Estimates, from a fitted model

Columns: ML-estimated refractive index; ML-estimated Debye characteristic temperature [kelvin]; ML-estimated heat conductivity [W/mK]; ML-estimated energy gap [eV]
SnFe(PbO3)2 | 2.6, 323, 2.51, 2.1
KMnI3 | 2.0, 121, 0.63, 3.5
Nb2Ba2Se4O15 [C2/c] | 2.0, 302, 1.42, 3.8
Zn0.97Ni0.0105Co0.0035Fe0.01Ca0.006CO3 | 1.8, 538, 3.46, 4.8
Mg0.45Ni0.55O | 2.0, 723, 19.1, 4.2
K3Cu3Cl8OH | 1.7, 196, 0.81, 2.2
Nd3ReO8 [P21/c] | 2.2, 382, 1.84, 1.9
CuAg4Ca2(BrO2)2 | 2.2, 206, 0.99, 1.9
K0.9Na0.1AlSiO4 | 1.5, 499, 2.52, 7.2
B4CaO7 | 1.7, 936, 12.0, 9.9
Bi0.12Pb0.88O1.893 | 2.6, 268, 2.96, 1.8
BaSi3N3H7S3O3 | 1.7, 316, 1.50, 4.6
SrSn(AlO3)2 | 1.8, 564, 3.99, 4.8
K6S2ClO8F | 1.5, 289, 0.98, 6.8
BrFNa6O8S2 | 1.5, 360, 1.32, 6.3
RbCoAsBr3Cl3 | 1.9, 139, 0.64, 2.5
Ba2YTaCu2O8 | 2.3, 404, 2.59, 1.9
CS2O8 | 1.5, 305, 2.80, 7.7
CeYO3 | 2.0, 421, 3.21, 3.0
NaCdBr3(K2O)2 | 1.6, 200, 0.83, 3.4
KBeF3 | 1.3, 346, 3.08, 10.7
RbHgBr3 | 1.9, 127, 0.382, 3.0
PbTe2O6 | 2.2, 290, 1.74, 2.8
Rb6Li12Sc2SiO14 | 1.7, 432, 1.38, 5.3